These calculated values have been blurred a little, so none is exact.

Using approximate r2SCAN meta-GGA, we find that the highest transition-state energy among solute hops for vacancy-assisted diffusion of substitutional S on O sites in rutile GeO$_2$ (P4$_2$/mnm, neutral charge state) is 2.30 eV.
For Al diffusing interstitially in tetragonal ZrO$_2$ (P4$_2$/nmc, 3+ charge state) (remark: 1 of the search's elastic bands or relaxations gave no result, which could hide a lower path; The r2SCAN search in 96 sites also met a path whose top is at only about 2.1 eV), the E$_{mig}$ within the (0 0 1) plane expected from approximate r2SCAN meta-GGA is 3.4 eV.
Applied to the Li$_{\mathrm{i}}$–Cd$_{\mathrm{Ga}}$ complex in GaN, approximate HSE06 hybrid DFT gives the pairing energy for neutral defects (energy cost of separating the pair) as 3.73 eV.
For Fe solute in hcp Co at 500 K, the grain boundary segregation free energy at the approximate r2SCAN meta-GGA level of theory is about -0.45 eV.
When Al on C's site next to As on C's site in C (Fd-3m) is treated with approximate HSE06 hybrid DFT, the pairing energy for neutral defects (energy cost of separating the pair) is about 3.56 eV.
Approximate r2SCAN meta-GGA minimum segregation energy for O in Ru at 400 K: -1.54 eV.
The approximate r2SCAN meta-GGA functional places the upper limit of the migration energy for three-dimensional diffusion for vacancy-assisted diffusion of substitutional Fe on Al sites in AlN (3- charge state, unpaired electrons: 5) at about 2.8 eV.
For reference, the approximate r2SCAN meta-GGA minimum segregation energy for the Ag impurity in Ru at T = 550 K is -1.15 eV.
Within the approximate r2SCAN meta-GGA approximation, the energy barrier for three-dimensional migration for As diffusing interstitially in MgO (1- charge state) takes the value 0.94 eV.
